Machine-learning estimates, not calculations

crystal & method & work of separation W_sep [J/m2] \\
\hline
orthorhombic Ag2BaSnSe4 (001)/tetragonal Na2HgO2 (110) stack & surrogate r2SCAN+rVV10 & 0.3 \\